Surrogate-model predictions

Crystal & Functional & Remark & Work of separation [J/m²] \\
\hline
P4/nmm ZrSiSe(001) on Pnma ZrPtGe(100) & ML-estimated r2SCAN+rVV10 & - & 1.9 \\
cubic Nb(100) on top of cubic Mo(110) & ML-estimated r2SCAN+rVV10 & - & 4.8 \\
cubic VIr$_{3}$(111) on top of tetragonal ThOS(001) & ML-estimated r2SCAN+rVV10 & this method failed a lab check: work of separation & 2 \\
Au(111) on Ti$_{2}$N(111) (anti-rutile structure) & ML-estimated r2SCAN+rVV10 & this method has passed no lab check, and failed one on pairs that react & 2.6 \\
Sb(0001) on CaWO$_{4}$(112) (scheelite structure) & ML-estimated r2SCAN+rVV10 & this method failed a lab check: a work of adhesion's change between two substrates & 0.3 \\
orthorhombic Cu$_{3}$Al(021) on top of hexagonal YSi$_{2}$(10$\bar{1}$0) & ML-estimated r2SCAN+rVV10 & - & 2.3 \\
hexagonal SrCuAs(10$\bar{1}$0) on top of orthorhombic SrN$_{6}$(011) & ML-estimated r2SCAN+rVV10 & - & 0.5 \\
tetragonal MoO$_{2}$(100) on top of hexagonal Re(0001) & ML-estimated r2SCAN+rVV10 & - & 3.3 \\